Estimated by a model fitted to DFT

ML-predicted HSE06 predicts that a Cr interstitial beside Al in place of one Ga atom in β-Ga2O3 (remark: shallow levels aren't counted) has a transition level above valence band (+3/+2) of 1.39 eV. estimated HSE06 predicts that an extra, interstitial copper atom next to a N_i interstitial in monoclinic HfO2 (P21/c) (remark: shallow levels aren't counted) has a +3/+2 level relative to the VBM of 1.9 eV. ML-estimated HSE06 predicts that a complex of As replacing a Ga atom and a F atom occupying an As site in zinc-blende GaAs (remark: shallow levels aren't counted) has a location of ε(+2/0) above the valence band edge of 0.54 eV. ML-estimated HSE06 predicts that a complex of As on the Al site and W in place of one Al atom in θ-Al2O3 (C2/m) (remark: shallow levels aren't counted) has a ε(+4/+3) − E_V of 1.89 eV. surrogate HSE06 gives As substituting for Zn and S on the Se sublattice side by side in zinc-blende ZnSe (F-43m) (remark: shallow levels aren't counted) a E(+1/0) − E_VBM of 1.68 eV. surrogate HSE06 gives Cl on Te's site next to interstitial H in zinc-blende ZnTe (remark: shallow levels aren't counted) a transition level above valence band (+2/0) of 0.7 eV. ML-predicted HSE06 gives a single Ba atom replacing Al directly beside Sn substituting for Al in zinc-blende AlAs (remark: shallow levels aren't counted) a transition level for +2/+1 relative to the VBM of 0.22 eV. ML-estimated HSE06 gives a complex of a tin atom occupying a silicon site and a chromium atom at an interstitial site in β-Si3N4 (remark: shallow levels aren't counted) a -1/-2 ionization level above the VBM of 4.95 eV. estimated HSE06 gives the Be_Al-Fe_Al pair in wurtzite AlN (remark: shallow levels aren't counted) a transition level above valence band (0/-1) of 1.19 eV. ML-estimated HSE06 predicts that the nearest-neighbour pair of a single Ca atom replacing Si and an empty Si lattice site in orthorhombic Si2N2O (remark: shallow levels aren't counted) has a transition level above valence band (0/-1) of 2.3 eV. ML-predicted HSE06 predicts that a nearest-neighbor pair of manganese at a gallium site and substitutional silver on the gallium sublattice in wurtzite GaN (remark: shallow levels aren't counted) has a transition level above valence band (+1/0) of 0.73 eV. estimated HSE06 gives Ge on C's site next to a vacancy of C in diamond (C) (remark: shallow levels aren't counted) a +1/0 level relative to the VBM of 0.3 eV. ML-estimated HSE06 predicts that a Sb_Sn substitution paired with Si replacing a Sn atom in rutile SnO2 (P42/mnm) (remark: shallow levels aren't counted) has a E(+2/+1) − E_VBM of 0.16 eV. estimated HSE06 gives substitutional Y on the Zr sublattice next to a vacancy on the Zr site in Hf0.5Zr0.5O2 in hafnia's polar orthorhombic form, with Hf and Zr in alternate (001) planes (remark: shallow levels aren't counted) a -3/-5 level, VBM-referenced of 2.18 eV. ML-estimated HSE06 gives one Si atom in place of a host Zn atom adjacent to substitutional N on the O site in InGaZnO4 (P2/m) (an ordered alloy) (remark: shallow levels aren't counted) a +4/+2 level relative to the VBM of 0.39 eV. estimated HSE06 gives the Fe_Si-Na_Si pair in alpha-quartz SiO2 (P3221) (remark: shallow levels aren't counted) a thermodynamic -1/-2 level above the valence band of 3.34 eV. ML-HSE06 predicts that a nearest-neighbor pair of yttrium on the zirconium site and magnesium replacing a zirconium atom in monoclinic ZrO2 (remark: shallow levels aren't counted) has a transition level for +1/0 relative to the VBM of 0.62 eV. estimated HSE06 gives an extra In atom between lattice sites with W at a site normally held by In as its nearest neighbour in bixbyite In2O3 (Ia-3) (remark: shallow levels aren't counted) a transition level for +6/+4 relative to the VBM of 1.59 eV. ML-HSE06 gives F on O's site next to W on La's site in rhombohedral LaAlO3 (remark: shallow levels aren't counted) a transition level above valence band (+2/+1) of 3.94 eV. surrogate HSE06 gives C on O's site next to Mg on Zn's site in wurtzite ZnO (P63mc) (remark: shallow levels aren't counted) a E(+2/+1) − E_VBM of 0.86 eV. ML-predicted HSE06 gives C on Hf's site next to La on Hf's site in hafnon, HfSiO4 (remark: shallow levels aren't counted) a 0/-1 level relative to the VBM of 1.23 eV. surrogate HSE06 predicts that a nearest-neighbor pair of the O vacancy and Be substituting for Sn in litharge-type SnO (remark: shallow levels aren't counted) has a +1/0 level, VBM-referenced of 0.17 eV. ML-predicted HSE06 gives the nearest-neighbour pair of interstitial Cl and the Bi_Si substitutional defect in silicon (remark: shallow levels aren't counted) a +2/0 level, VBM-referenced of 0.61 eV. ML-predicted HSE06 gives a lithium atom at an interstitial site beside fluorine at an arsenic site in cubic BAs (remark: shallow levels aren't counted) a location of ε(+1/0) above the valence band edge of 0.75 eV.